Compound	Symmetry	Case	Theory	Remark	Result
NaC6	R-3m	-	ML-r2SCAN	-	volume per atom 10.00 Å^3/atom
LiCaMn	P-6m2	-	ML-r2SCAN	-	dielectric loss factor ε″ at 633 nm wavelength 10.4
FeRh6In3	P21/m	-	ML-r2SCAN	-	abs((N_↑ − N_↓)/(N_↑ + N_↓)) at EF 0.6 %
SrSb2As2O7	R32	-	ML-r2SCAN	-	mn* parallel to the (001) plane 0.96 mₑ
Ru2Rh6B	P4/mmm	-	ML-r2SCAN	-	dielectric loss factor ε″ at 633 nm wavelength 30.6
chalcopyrite BeSnP2	-	Te_Be	ML-r2SCAN with HSE06 band edges	further charges may be stable	(0/-1) acceptor level below the conduction band 0.11 eV
KRb2Hf2Zr4F21	P2/m	-	ML-r2SCAN+U shifted to the HSE06 gap	-	estimated excess of the optical onset over the energy gap 0.091 eV
Na2PtO2 (001) (Immm) grown on BaSnO3 (100) (Pm-3m)	-	-	ML-r2SCAN+rVV10 with HSE06 band edges	-	conduction band step from the substrate to the film 2.14 eV
BMoVO6	P-1	-	ML-r2SCAN+U	-	density-of-states mass md* for holes 7.5 mₑ
ClRh5Ru4	P4/mmm	-	ML-r2SCAN	-	reflectivity at 450 nm 71.9 %
Ca2Cu3O4Cl2	I4/mmm	-	ML-PBEsol+U	-	phonon contribution to the static permittivity 5.7
CuV3Pd2Te8	R3m	-	ML-r2SCAN	-	spin polarization of the current -19 %